According to ML-DFT-r2SCAN, CaLaMgNbO6 (Pc) has an isotopically pure average lattice thermal conductivity at 300 K (r2SCAN, BTE) of 3.3 W/m-K. At the ML-DFT-r2SCAN level, CsRbSc6O10 (C2) (at a temperature of 300 K) shows a monoisotopic lattice thermal conductivity of 4.0 W/m-K. According to ML-DFT-r2SCAN, Sr4Sb2O9 (P-3c1) has an isotopically pure average lattice thermal conductivity at 300 K (r2SCAN, BTE) of 1.88 W/m-K. At the ML-r²SCAN+rVV10 level, BaRa2Sr3Te6 (R3m) (at a temperature of 300 K) shows a monoisotopic lattice thermal conductivity of 3.4 W/m-K.